Learned estimates of DFT results for known or invented materials (not calculations):

[ML-r2SCAN with HSE06 band edges] ScCu2Ga/AlN(10-10) Schottky junction (remark: this method failed a lab check): n-SBH = 2.44 eV
[ML-r2SCAN with HSE06 band edges] Yb on GaN(10-10) (remark: this method failed a lab check): n-SBH = 0.97 eV
[ML-r2SCAN with HSE06 band edges] SrGe/3C-SiC(110) Schottky junction (remark: this method failed a lab check): n-SBH = 0.58 eV
[ML-r2SCAN with HSE06 band edges] SnP3/GaN(000-1) Schottky junction (remark: this method failed a lab check): n-SBH = 0.24 eV
[ML-r2SCAN with HSE06 band edges] ErAu2/ZnO(0001) Schottky junction (remark: this method failed a lab check; 4f levels left out): n-SBH = -0.75 eV
[ML-r2SCAN with HSE06 band edges] ZrGa2 on ZnO(0001) (remark: this method failed a lab check): n-SBH = -0.97 eV
[ML-r2SCAN with HSE06 band edges] LuSi/ZnO(0001) Schottky junction (remark: this method failed a lab check): n-SBH = -0.54 eV
[ML-r2SCAN with HSE06 band edges] TaV2/α-Ga2O3(0001) Schottky junction (remark: this method failed a lab check): n-SBH = 0.20 eV
[ML-r2SCAN with HSE06 band edges] Mg5Ga2/SiGe(110) Schottky junction (remark: this method failed a lab check): n-SBH = 0.69 eV
[ML-r2SCAN with HSE06 band edges] TiC/ZnO(10-10) Schottky junction (remark: this method failed a lab check): n-SBH = -0.21 eV
[ML-r2SCAN with HSE06 band edges] Hf3Si2/Ge(110) Schottky junction (remark: this method failed a lab check): n-SBH = 0.50 eV
[ML-r2SCAN with HSE06 band edges] ZrZn/c-BN(001) Schottky junction (remark: this method failed a lab check): n-SBH = 3.12 eV
[ML-r2SCAN with HSE06 band edges] PdSn3/Si(111) Schottky junction (remark: this method failed a lab check): n-SBH = 0.69 eV
[ML-r2SCAN with HSE06 band edges] CoGa3/Si(100) Schottky junction, with interfacial Ir (remark: this method failed a lab check): n-SBH = 0.55 eV
[ML-r2SCAN with HSE06 band edges] HfRh/AlSb(110) Schottky junction (remark: this method failed a lab check): n-SBH = 0.85 eV
[ML-r2SCAN with HSE06 band edges] LaCu2/GaN(0001) Schottky junction (remark: this method failed a lab check): n-SBH = 0.73 eV
[ML-r2SCAN with HSE06 band edges] ScZn on InGaP2(001) (remark: this method failed a lab check): n-SBH = 0.57 eV
[ML-r2SCAN with HSE06 band edges] Ca5Au3/4H-SiC(000-1) Schottky junction (remark: this method failed a lab check): n-SBH = 2.24 eV
[ML-r2SCAN with HSE06 band edges] NiP/ZnO(0001) Schottky junction (remark: this method failed a lab check): n-SBH = -0.08 eV
[ML-r2SCAN with HSE06 band edges] ZrNi2Si2/CdSe(0001) Schottky junction (remark: this method failed a lab check): n-SBH = -0.40 eV
[ML-r2SCAN with HSE06 band edges] HfSi/GaN(0001) Schottky junction (remark: this method failed a lab check): n-SBH = 0.51 eV
[ML-r2SCAN with HSE06 band edges] V3Si on 3C-SiC(110) (remark: this method failed a lab check): n-SBH = 0.34 eV
[ML-r2SCAN with HSE06 band edges] Sc5Si3/Si(111) Schottky junction, with interfacial Te (remark: this method failed a lab check): n-SBH = 0.20 eV
[ML-r2SCAN with HSE06 band edges] Ti5Ge3/Ga2AsP(001) Schottky junction (remark: this method failed a lab check): n-SBH = 1.04 eV